Machine-learning estimates, not calculations

{"formula": "Fe(110)/Sn-terminated Ti2SnC(0001)", "xc": "ML-estimated r²SCAN+rVV10", "remark": "this method has passed no lab check, and failed one on pairs that react", "separation work [J m-2]": 3.39}
{"formula": "Pt(001)/AlF3(10−10)", "xc": "ML-estimated r²SCAN+rVV10", "remark": "this method failed a lab check: a work of adhesion's change between two substrates", "separation work [J m-2]": 0.23}
{"formula": "Pbam Ti9Se2(010) on Pnma Sr3SiO(100)", "xc": "ML-estimated r²SCAN+rVV10", "remark": "this method failed a lab check: work of separation", "ideal work of separation (W_sep) [J m-2]": 1.52}
{"formula": "Ce(111)/HfC(001)", "xc": "ML-estimated r²SCAN+rVV10", "remark": "this method has passed no lab check, and failed one on pairs that react", "separation work [J m-2]": 2.34}
{"formula": "P4/mbm Hf3Si2(110) on P-62m Pd2Ge(10-10)", "xc": "ML-estimated r²SCAN+rVV10", "ideal work of separation (W_sep) [J m-2]": 4.17}
{"formula": "Fe3Al2Si4(001)/Sr(10-10) stack", "xc": "ML-estimated r²SCAN+rVV10", "ideal work of separation (W_sep) [J m-2]": 2.27}
{"formula": "MnPS3(001)/CsAu(110) stack", "xc": "ML-estimated r²SCAN+rVV10", "ideal work of separation (W_sep) [J m-2]": 0.36}
{"formula": "Sm(0001)/BeSe(111)A stack", "xc": "ML-estimated r²SCAN+rVV10", "remark": "this method failed a lab check: work of separation", "ideal work of separation (W_sep) [J m-2]": 1.9}
{"formula": "Ir(110)/Co2FeSi(111) stack", "xc": "ML-estimated r²SCAN+rVV10", "ideal work of separation (W_sep) [J m-2]": 5.5}
{"formula": "Fm-3m CaO(100) on R-3m BaGeF6(11-20)", "xc": "ML-estimated r²SCAN+rVV10", "ideal work of separation (W_sep) [J m-2]": 0.51}
{"formula": "Fd-3m ZrW2(110) on C2/c Bi2Se3O10(100)", "xc": "ML-estimated r²SCAN+rVV10", "remark": "this method failed a lab check: work of separation", "ideal work of separation (W_sep) [J m-2]": 4.69}
{"formula": "SrSn(001)/LaCuO2(01-12) stack", "xc": "ML-estimated r²SCAN+rVV10", "remark": "this method failed a lab check: work of separation", "ideal work of separation (W_sep) [J m-2]": 1.03}
{"formula": "Pm-3m LuMg(110) on P4/mmm MnGa(001)", "xc": "ML-estimated r²SCAN+rVV10", "ideal work of separation (W_sep) [J m-2]": 3.02}
{"formula": "ThTe(110)/TiGa3(001) stack", "xc": "ML-estimated r²SCAN+rVV10", "ideal work of separation (W_sep) [J m-2]": 2.28}
{"formula": "PrCd(100)/CuMnAs(100) stack", "xc": "ML-estimated r²SCAN+rVV10", "ideal work of separation (W_sep) [J m-2]": 2.24}
{"formula": "Ca(001)/baddeleyite-type HfO2(001)", "xc": "ML-estimated r²SCAN+rVV10", "remark": "this method failed a lab check: a work of adhesion's change between two substrates", "separation work [J m-2]": 1.76}
{"formula": "Pnma PtSi(101) on Im-3m Nb(111)", "xc": "ML-estimated r²SCAN+rVV10", "ideal work of separation (W_sep) [J m-2]": 4.05}
{"formula": "Cmcm SrSn(001) on Pnna BiNbO4(100)", "xc": "ML-estimated r²SCAN+rVV10", "remark": "this method failed a lab check: work of separation", "ideal work of separation (W_sep) [J m-2]": 1.37}
{"formula": "SrCaGe(100)/Mg4Nb2O9(0001) stack", "xc": "ML-estimated r²SCAN+rVV10", "ideal work of separation (W_sep) [J m-2]": 1.52}
{"formula": "TaB2(0001)/Zr5Ge3(0001) stack", "xc": "ML-estimated r²SCAN+rVV10", "ideal work of separation (W_sep) [J m-2]": 4.3}
{"formula": "R-3m LaCuO2(01-12) on Fm-3m NiO(100)", "xc": "ML-estimated r²SCAN+rVV10", "ideal work of separation (W_sep) [J m-2]": 1.05}
{"formula": "LiTl(110)/Ag2GeO3(001) stack", "xc": "ML-estimated r²SCAN+rVV10", "remark": "this method failed a lab check: work of separation", "ideal work of separation (W_sep) [J m-2]": 2.09}
{"formula": "Ti2C(111)/t-HfO2(101) stack", "xc": "ML-estimated r²SCAN+rVV10", "remark": "this method failed a lab check: work of separation", "ideal work of separation (W_sep) [J m-2]": 3.41}
{"formula": "TbHg(110)/InSb(110) stack", "xc": "ML-estimated r²SCAN+rVV10", "remark": "this method failed a lab check: work of separation", "ideal work of separation (W_sep) [J m-2]": 1.46}